# Neural-network predictions for known or invented materials (not first-principles results)

1. Rh3Ir gate on a-ZrO2, interfacial oxygen 7 nm⁻²: ML-r2SCAN meta-GGA (remark: a learned potential made the glass; this method failed a lab check) effective work function 5.85 eV
2. strontium in silver at 550 K: ML-r2SCAN meta-GGA segregation free energy at grain boundaries (ΔF_seg) -0.92 eV
3. orthorhombic InGeTe2 (space group Pbam, no. 55), (130) surface: ML-r²SCAN+rVV10 E_surf 0.28 J/m^2
4. tetragonal Os4Al4Ge3 (space group P-4c2, no. 116): ML-r²SCAN+rVV10 shear modulus of elasticity 110 GPa